Predictions of a model fitted to DFT (not first-principles results)

FrNa2PS4 [I-42m]
functional: ML-r²SCAN+rVV10
average electron effective mass: 0.66 m_0

Li4LaGa2BO8 [I-4]
functional: ML-r²SCAN
average electron effective mass: 0.57 m_0

Ga2SeS2 [P-3m1]
functional: ML-r²SCAN+rVV10
average electron effective mass: 0.32 m_0

La3O4At [P4/mmm]
functional: ML-r²SCAN
average electron effective mass: 0.70 m_0

YAuTeS3 [Pnma]
functional: ML-r²SCAN
average electron effective mass: 0.51 m_0

Rb3LiPt6RhS11 [Pm]
functional: ML-r²SCAN
average electron effective mass: 1.58 m_0

Ba2Sr3O5 [P-4m2]
functional: ML-r²SCAN
average electron effective mass: 0.57 m_0

Ge6H8Al2O2 [P-1]
functional: ML-r²SCAN+rVV10
average electron effective mass: 0.45 m_0

cesium sodium iridium oxide (Cs5Na5Ir2O8) [C2/m]
functional: ML-r²SCAN
average electron effective mass: 16.8 m_0

NiRuCl6 [R-3]
functional: ML-r²SCAN+U+rVV10
average electron effective mass: 7.3 m_0

gallium zirconium bromide (GaZrBr7) [Pc]
functional: ML-r²SCAN+rVV10
average electron effective mass: 6.5 m_0

cesium silver hafnium fluoride (CsAgHfF6) [P-3]
functional: ML-r²SCAN
average electron effective mass: 0.67 m_0

C16H11F3N2O3 [R-3]
functional: ML-r²SCAN+rVV10
average electron effective mass: 8.8 m_0

TaSbO5 [P21/m]
functional: ML-r²SCAN
average electron effective mass: 0.63 m_0

Ce4Np3VO16F4 [Cmcm]
functional: ML-r²SCAN
average electron effective mass: 17.7 m_0

barium bismuth titanium oxide (BaBi4Ti4O15) [P-1]
functional: ML-r²SCAN
average electron effective mass: 1.69 m_0